Q: What does ML-DFT (r2SCAN) give for ThHfN2Te [P21/m]?
A: The ΔEf is -1.9 eV/atom.

Q: What does ML-r2SCAN+rVV10 give for Li2MgSi [P-43m]?
A: The ΔEf is -0.3 eV/atom.

Task: estimate the ML-DFT (r2SCAN) result for Ta2U3B12 [C2/m].
Answer: ΔEf -0.6 eV/atom

Q: What does ML-r2SCAN+U give for Sr2Cr(CO3)F5 [P21/c]?
A: The ΔEf is -3.2 eV/atom.

Task: estimate the ML-DFT (r2SCAN) result for Na2PrIO6 [P21/c].
Answer: ΔEf -1.8 eV/atom

Q: What does ML-DFT (r2SCAN) give for PbIr4S8 [C2]?
A: The ΔEf is -0.5 eV/atom.

Task: estimate the ML-r2SCAN+rVV10 result for RuO(NO3)2 [R-3].
Answer: ΔEf -0.5 eV/atom

Task: estimate the ML-r2SCAN+U result for Na2MnAl2O6 [P-1].
Answer: ΔEf -2.6 eV/atom

Q: What does ML-DFT (r2SCAN) give for RbLa2AlS5 [Cmc21]?
A: The ΔEf is -2.0 eV/atom.

Q: What does ML-DFT (r2SCAN) give for Ba3Ca2Ge4 [P21/c]?
A: The ΔEf is -0.7 eV/atom.

Q: What does ML-DFT (r2SCAN) give for BiZr4N3 [R-3m]?
A: The ΔEf is -1.5 eV/atom.

Task: estimate the ML-DFT (LDA) result for V3Po [Pnma].
Answer: ΔEf 0.0 eV/atom

Task: estimate the ML-DFT (r2SCAN) result for Sr6NiZn [F-43m].
Answer: ΔEf 0.0 eV/atom

Q: What does ML-DFT (r2SCAN) give for Y6GaSe5 [C2/m]?
A: The ΔEf is -1.9 eV/atom.

Task: estimate the ML-DFT (r2SCAN) result for Ta2Ga2Co5Ni5B [Pmm2].
Answer: ΔEf -0.2 eV/atom

Q: What does ML-DFT (r2SCAN) give for Nb5Al3Ga3Mo5 [I4/mcm]?
A: The ΔEf is -0.3 eV/atom.